Values estimated by a neural network (not first-principles results).

[ML-r²SCAN+rVV10] amorphous (Al2O3)0.483(Ga2O3)0.183(SiO2)0.333 (remark: a learned potential made the glass): formation energy per atom (E_form) = -2.9 eV atom⁻¹
[ML-r²SCAN+rVV10] amorphous Hf74S16Pt10 oxynitride with 17% N (remark: a learned potential made the glass): formation energy per atom (E_form) = -3.0 eV atom⁻¹